Machine-learning estimates, not calculations

α-quartz silica, Ca(Si)-H(i) associate / surrogate DFT-HSE06 (remark: shallow levels aren't counted) / trap level Et − Ev (3-/-) 7.53 eV
wurtzite GaN (space group P63mc), Ca on Ga's site next to La on Ga's site / ML-predicted DFT-HSE06 (remark: shallow levels aren't counted) / trap level Et − Ev (0/+) 0.22 eV
HfZrO4 (HZO) (space group Pc, No. 7), In(Hf)-Sc(Hf) associate, alloy in an ordered configuration / ML-DFT-HSE06 (remark: shallow levels aren't counted) / trap level Et − Ev (0/+) 0.51 eV
4H-silicon carbide (space group P6_3mc, No. 186), Sc(Si)-N(i) associate / estimated DFT-HSE06 (remark: shallow levels aren't counted) / trap level Et − Ev (0/+) 0.62 eV
α-Al2O3 (space group R-3c), Si on Al's site next to interstitial Mn / ML-estimated DFT-HSE06 (remark: shallow levels aren't counted) / trap level Et − Ev (+/2+) 4.89 eV
hexagonal boron nitride, Si(B)-Cu(i) associate / ML-predicted DFT-HSE06 (remark: shallow levels aren't counted) / trap level Et − Ev (-/0) 5.26 eV
wurtzite AlN (space group P63mc), Fe on Al's site next to Ti on Al's site / ML-estimated DFT-HSE06 (remark: shallow levels aren't counted) / trap level Et − Ev (0/+) 2.6 eV
beta-Si3N4 (space group P63/m), Zn on Si's site next to interstitial N / estimated DFT-HSE06 (remark: shallow levels aren't counted) / trap level Et − Ev (-/0) 1.53 eV